# Approximate values from a learned model for possibly hypothetical materials (not calculations)

| Formula | Symmetry | Theory | Optical reflectivity R at 650 nm [%] |
|---|---|---|---|
| AlCu<sub>2</sub>Nd | #225 | ML-r2SCAN | 54.2 |
| CuMgNb<sub>4</sub> | #217 | ML-r2SCAN | 62.0 |
| Mg4AgAu3 | R-3m | ML-r2SCAN | 83.3 |
| ordered Ta<sub>3</sub>Al<sub>2.25</sub>Ga<sub>0.75</sub>V | #147 | ML-r2SCAN | 55.4 |
| Zr4AuInN2 | P-6m2 | ML-r2SCAN | 54.3 |
| Ca<sub>2</sub>Co | #70 | ML-r2SCAN | 54.4 |
| BiLa<sub>3</sub>S<sub>2</sub> | #71 | ML-r²SCAN+rVV10 | 21.2 |
| BaPd<sub>2</sub>Sn<sub>2</sub>Sr<sub>6</sub>W<sub>3</sub> | #160 | ML-r2SCAN | 44.0 |
| BiLa<sub>6</sub>P<sub>2</sub>Te<sub>3</sub> | #12 | ML-r²SCAN+rVV10 | 21.3 |
| Y2HfAl15V2Co | P4/mmm | ML-r2SCAN | 54.3 |
| Ag3Sn4B3Pt12 | Cm | ML-r2SCAN | 58.6 |
| In<sub>13</sub>Pd<sub>14</sub>Pt<sub>18</sub>Sc<sub>3</sub> | #13 | ML-r2SCAN | 60.5 |
| Ga<sub>2</sub>V<sub>5</sub>Zn<sub>2</sub> | #12 | ML-r2SCAN | 54.0 |
| Rh<sub>2</sub>Te | #12 | ML-r2SCAN | 58.5 |
| Ru<sub>4</sub>Si<sub>3</sub>Zn | #123 | ML-r2SCAN | 28.4 |
| Ag<sub>3</sub>Al<sub>4</sub>NSr<sub>2</sub> | #115 | ML-r2SCAN | 55.7 |
| ordered Zr<sub>2</sub>Sn<sub>0.25</sub>Ge<sub>0.75</sub>Au<sub>2</sub> | #44 | ML-r2SCAN | 51.1 |
| Au<sub>6</sub>MgZn<sub>5</sub> | #71 | ML-r2SCAN | 73.1 |
| La<sub>3</sub>Ni<sub>6</sub>Si<sub>2</sub> | #164 | ML-r2SCAN | 58.7 |
| FeTaTiY | #99 | ML-r2SCAN | 54.7 |
| CoCu<sub>4</sub>Ga<sub>3</sub>Sr<sub>2</sub> | #6 | ML-r2SCAN | 67.7 |
| As<sub>6</sub>SrZr<sub>5</sub> | #12 | ML-r²SCAN+rVV10 | 34.3 |
| La2NiSn7 | P4mm | ML-r2SCAN | 64.3 |
| AgAuLa<sub>2</sub>Pt<sub>2</sub> | #12 | ML-r2SCAN | 45.6 |